# Learned estimates of DFT results for known or invented materials

When the AlₓGa₁₋ₓN (x = 0.1875)/InₓGa₁₋ₓN (x = 0.375) heterojunction, strained to GaN (0001) is calculated with ML-HSE06 + SOC (remark: this method failed a lab check), the valence band discontinuity ΔEv (positive if higher in the first layer) is -0.5 eV.

When the (101) monoclinic CuGeAsTe surface (space group C2/m) is calculated with ML-RPBE, the adsorption energy of CH₃ calculated with the RPBE functional is 0.4 eV.

We ran ML-r2SCAN+U on triclinic Y₁₇NiZr₆O₃₆ (space group P1) and found that its G-modulus is 62 GPa.

We ran ML-r2SCAN meta-GGA on amorphous Zr65Ni35 (remark: a learned potential made the glass; the modulus is about 15% above a fully relaxed glass's) and found that its elastic modulus (E) is 75 GPa.

When the (001) orthorhombic TbInSiO₅ surface (space group P2₁2₁2₁) (from the bulk band edges) is calculated with ML-r2SCAN+U (remark: 4f levels left out), the IP is 7.1 eV.

We ran ML-r2SCAN meta-GGA on the (201) surface of ScPt3Ge2 (space group C2/m) and found that its work function φ is 4.4 eV.

When non-crystalline Se₀.₇Sb₀.₁₉As₀.₁₁ is calculated with ML-r2SCAN+rVV10 (remark: a learned potential made the glass), the mass density is 4.8 g/cc.

We ran ML-RPBE on the (110) cubic AuMn₃ surface (space group Fm3̄m) and found that its adsorption energy of CO calculated with the RPBE functional is -1.0 eV.

When the (010) orthorhombic ZrFeCo surface (space group Imma) is calculated with ML-r2SCAN meta-GGA, the ΔE_N* (r2SCAN) is -2.5 eV.

When orthorhombic AgZn₃GaSe₅ (space group Pnc2) is calculated with ML-r2SCAN+rVV10, the estimated electronic band gap is 1.2 eV.

We ran ML-r2SCAN+rVV10 with HSE06 band edges on Ia-3 Dy2O3(110) on P-31m CaSb2O6(10-12), fit 2 (remark: 4f levels left out) and found that its valence band discontinuity ΔEv (positive if higher in the film) is 1.1 eV.

We ran ML-r2SCAN meta-GGA on manganese dissolved at low concentration in hexagonal Ru (space group P6₃/mmc) and found that its ΔH_sol (elemental solute reference) is 0.1 eV.